{"formula": "CuTeS", "sg": "R-3m", "xc": "ML-r2SCAN+rVV10", "dip reflectance [%]": 33.4}
{"formula": "MgScCo8Cu2", "sg": "P2/m", "xc": "ML-r²SCAN", "bulk resistivity × electron mean free path [×10⁻¹⁶ Ω m²]": 12.0}
{"formula": "tetragonal ordered Ba0.5Ca0.5La2O4", "sg": "#82", "xc": "ML-HSE", "estimated lowest direct bandgap [eV]": 4.90}
{"formula": "monoclinic C6H8CuBrS2", "sg": "#14", "xc": "ML-r2SCAN+rVV10", "estimated hydrostatic deformation potential of the gap (dE_g/dlnV) [eV]": 0.12}
{"formula": "YPd2Cu4", "sg": "I4/mmm", "xc": "ML-r²SCAN", "lightness in the CIE L*a*b* color space": 79.2}
{"formula": "triclinic Cd5OS4", "sg": "#1", "xc": "ML-r2SCAN+rVV10 and r2SCAN", "highest electromechanical coupling constant K² (thickness mode) [%]": 4.39}
{"formula": "monoclinic SrBe3IrO6", "sg": "#5", "xc": "ML-r²SCAN", "crystal density [g/cm^3]": 6.08}
{"formula": "trigonal BiGaPO6", "sg": "#163", "xc": "ML-r²SCAN", "imaginary part of the interband dielectric function at 0.5 eV": 2.57}